Approximate values: calculated results with some random noise added.

For Ti on Hf's site next to Y on Hf's site in HfZrO4 (Pc, an ordered alloy), approximate DFT-HSE06 gives the transition level above valence band (0/-1) as 0.67 eV.
The approximate DFT-HSE06 value of the transition level above valence band (+2/+1) for a Ti-on-Ga substitution paired with the H interstitial in β-Ga2O3 (C2/m) is about 3.50 eV.
Our approximate DFT-r2SCAN estimate of the transition level above valence band (-1/-2) for Zn on Ga's site next to a vacancy of Ga in zinc-blende GaAs (F-43m) (remark: the host may rearrange around Zn_Ga–v_Ga(-1); Zn_Ga–v_Ga can rearrange into a lower defect) is 0.8 eV.
Question: For a missing Zr atom paired with the H interstitial in ordered Hf0.5Zr0.5O2 (Pc, long-range-ordered alloy), what is the transition level above valence band (-1/-3) in approximate DFT-HSE06? Answer: 1.39 eV.
The approximate DFT-HSE06 result for the transition level above valence band (+3/+1) of Ge on Si's site next to S on O's site in alpha-quartz SiO2 (P3221) (remark: Ge_Si–S_O(+3) may not be converged; the host may rearrange around Ge_Si–S_O(+3)) is about 0.50 eV.
The transition level above valence band (+1/0) that approximate DFT-HSE06 assigns to a C-on-O substitution paired with a Ga-on-Si substitution in low quartz (SiO2) (remark: C_O–Ga_Si(+1) has rearranged away from the named sites; C_O–Ga_Si can rearrange into a lower defect) is about 4.06 eV.
